Rough figures, taken from calculations and perturbed at random

{"formula": "monoclinic HfO2", "case": "F at an interstitial site next to Nb substituting for Hf", "xc": "approximate HSE06", "remark": "Nb_Hf–F_i can rearrange into a lower defect; the host may rearrange around F_i(0); F_i can rearrange into a lower defect", "binding energy (positive if they attract) (between neutral defects) [eV]": 2.69}
{"formula": "beta-Ga2O3", "case": "nearest-neighbour configuration of a single Li interstitial and the Fe_Ga substitutional defect", "xc": "approximate HSE06", "fixed-charge binding energy (q = 0) [eV]": 0.82}
{"formula": "hexagonal GaN", "case": "nearest-neighbor pair of a F_N substitution and a B_Ga substitution", "xc": "approximate HSE06", "CBM-referenced depth of ε(+2/0) [eV]": 0.63}
{"formula": "4H-SiC", "case": "H at an interstitial site and Sc occupying one Si site side by side", "xc": "approximate HSE06", "energy released by the reaction Sc_Si(-1) + H_i(-1) → Sc_Si–H_i(-2) [eV]": -0.05}
{"formula": "wurtzite AlN", "sg": "P63mc", "case": "O atom occupying a N site beside substitutional C on the N sublattice", "xc": "approximate HSE06", "pair binding energy at total charge 0 [eV]": 0.56}
{"formula": "theta-Al2O3", "sg": "C2/m", "case": "Mg on Al's site next to a vacancy of O", "xc": "approximate HSE06", "binding energy (positive if they attract) (between neutral defects) [eV]": 3.13}
{"formula": "HfZrO4", "sg": "Pc", "case": "substitutional Ga on the Hf site in the first coordination shell of a single H interstitial, an ordered alloy", "xc": "approximate HSE06", "fixed-charge binding energy for Ga_Hf(0) + H_i(+1) → Ga_Hf–H_i(+1) [eV]": -0.08}
{"formula": "diamond cubic Si", "sg": "Fd-3m", "case": "S_Si-F_i complex", "xc": "approximate HSE06", "binding energy evaluated at the conduction band's bottom [eV]": 1.32}